{"compound": "hexagonal AlZrDy", "space_group": "P63mc", "method": "ML-DFT (r2SCAN)", "unscreened plasma frequency ω_p from the r²SCAN functional [eV]": 2.6}
{"compound": "Ti5WZn2", "space_group": "I4/mmm", "method": "ML-DFT (r2SCAN)", "estimated energy gap [eV]": 0.0}
{"compound": "Ba2SrUSe6", "space_group": "P21/c", "method": "ML-DFT (r2SCAN)", "bulk modulus [GPa]": 39}
{"compound": "sulvanite-type copper tantalum telluride (110) on cubic boron nitride (100)", "method": "ML-r²SCAN+rVV10", "remark": "this method failed a lab check", "interface separation energy [J m-2]": 0.8}
{"compound": "orthorhombic InH2PO3", "space_group": "Pna21", "method": "ML-DFT (r2SCAN)", "conduction-band effective mass [m_e]": 1.0}
{"compound": "CrPdAu2", "space_group": "P4/mmm", "method": "ML-DFT (r2SCAN)", "E_f [eV atom⁻¹]": -0.2}
{"compound": "La3Cu3Ga", "space_group": "Cmcm", "system": "(131) surface", "method": "ML-RPBE", "ΔE_C (RPBE) [eV]": 1.9}
{"compound": "Ni2In/c-BN(110)", "method": "ML-r²SCAN with HSE06 band edges", "remark": "this method failed a lab check", "n-type Schottky barrier [eV]": 2.7}